Estimates for ideal, clean interfaces

According to estimated r2SCAN+rVV10, a film of Ag(100) [Fm-3m] on Rh<sub>2</sub>P(110) [Fm-3m] has an interface separation energy of 2.4 J m-2.
According to estimated r2SCAN+rVV10, C2/m Al2O3(100) on Fm-3m RbF(100) has an interface separation energy of 0.6 J m-2.
According to estimated r2SCAN+rVV10, a film of Zr<sub>5</sub>Al<sub>3</sub>C(10-10) [P6<sub>3</sub>/mcm] on Zr<sub>3</sub>Te(110) [I-4] has an interface separation energy of 3.5 J m-2.
At the estimated r2SCAN+rVV10 level, P-6m2 WC(10-10) on P42/mnm RuO2(100) shows an interface separation energy of 2.5 J m-2.
At the estimated r2SCAN+rVV10 level, a film of SrNb<sub>2</sub>O<sub>6</sub>(010) [P2<sub>1</sub>/c] on ZnSe(110) [F-43m] shows an interface separation energy of 0.5 J m-2.
According to estimated r2SCAN+rVV10, a film of W(110) [Im-3m] on YScO<sub>3</sub>(001) [Pnma] (remark: this method failed a lab check: work of separation) has an interface separation energy of 2.4 J m-2.
According to estimated r2SCAN+rVV10, a film of CoSn<sub>2</sub>(110) [I4/mcm] on Na<sub>3</sub>OCl(100) [Pm-3m] (remark: this method failed a lab check: work of separation) has an interface separation energy of 1.2 J m-2.
According to estimated r2SCAN+rVV10, I4/mmm SrGa4(112) on Pm-3m LiTl(110) has an interface separation energy of 1.1 J m-2.
At the estimated r2SCAN+rVV10 level, the Al(001)/TaN-terminated Ta<sub>2</sub>N(−12−11) interface (remark: this method has passed no lab check, and failed one on pairs that react) shows a work of interfacial separation per unit area of 3.1 J m-2.
At the estimated r2SCAN+rVV10 level, a film of TiAl(001) [P4/mmm] on ZrSi(001) [Cmcm] shows an interface separation energy of 3.5 J m-2.
According to estimated r2SCAN+rVV10, the Al(001)/Na<sub>2</sub>O(110) interface (remark: this method failed a lab check: a work of adhesion's change between two substrates) has a work of interfacial separation per unit area of 1.5 J m-2.
At the estimated r2SCAN+rVV10 level, a film of RhSi(111) [P2<sub>1</sub>3] on Ca<sub>3</sub>SiO(110) [Pnma] (remark: this method failed a lab check: work of separation) shows an interface separation energy of 2.5 J m-2.
According to estimated r2SCAN+rVV10, a film of IrSi(011) [Pnma] on Bi<sub>2</sub>O<sub>2</sub>Se(112) [I4/mmm] (remark: this method failed a lab check: work of separation) has an interface separation energy of 2 J m-2.
According to estimated r2SCAN+rVV10, a film of Rb<sub>2</sub>O(100) [Fm-3m] on RuAl<sub>2</sub>(111) [Fddd] has an interface separation energy of 1 J m-2.
According to estimated r2SCAN+rVV10, a film of SrMg<sub>2</sub>Bi<sub>2</sub>(0001) [P-3m1] on SrIn<sub>2</sub>P<sub>2</sub>(0001) [P6<sub>3</sub>/mmc] has an interface separation energy of 1.1 J m-2.
According to estimated r2SCAN+rVV10, Pm-3m MgPd(110) on P63/mmc RhTe(10-10) has an interface separation energy of 1.4 J m-2.
According to estimated r2SCAN+rVV10, a film of NbP(101) [I4<sub>1</sub>md] on Pd<sub>3</sub>Sn(100) [Pm-3m] has an interface separation energy of 3.7 J m-2.
According to estimated r2SCAN+rVV10, Fd-3m LuRh2(100) on Cmmm Nb5B6(010) has an interface separation energy of 4.8 J m-2.
At the estimated r2SCAN+rVV10 level, a film of Nb(110) [Im-3m] on BaZrO<sub>3</sub>(110) [Pm-3m] (remark: this method failed a lab check: work of separation) shows an interface separation energy of 1.9 J m-2.
At the estimated r2SCAN+rVV10 level, a film of Ti<sub>5</sub>Si<sub>3</sub>(10-10) [P6<sub>3</sub>/mcm] on KNdS<sub>2</sub>(10-14) [R-3m] (remark: this method failed a lab check: work of separation) shows an interface separation energy of 1.6 J m-2.
At the estimated r2SCAN+rVV10 level, Fd-3m ZnAl2O4(100) on P4mm BaTiO3(100) shows an interface separation energy of 2.3 J m-2.
According to estimated r2SCAN+rVV10, a film of TiSi(110) [Pnma] on ZrO<sub>2</sub>(100) [P4<sub>2</sub>/nmc] (remark: this method failed a lab check: work of separation) has an interface separation energy of 1.7 J m-2.
According to estimated r2SCAN+rVV10, a film of YCrO<sub>3</sub>(001) [Pnma] on Si(110) [Fd-3m] has an interface separation energy of 2.2 J m-2.
At the estimated r2SCAN+rVV10 level, a film of HfTe<sub>2</sub>(0001) [P-3m1] on C(0001) [P6<sub>3</sub>/mmc] shows an interface separation energy of 0.4 J m-2.